Surrogate-model predictions

Formula, Case, Theory, Remark, (0/+1) charge transition level above the VBM [eV]
4H-SiC, substitutional Sc impurity at the Si site neighboring interstitial vanadium, ML-predicted hybrid DFT (HSE06), shallow levels aren't counted, 1.89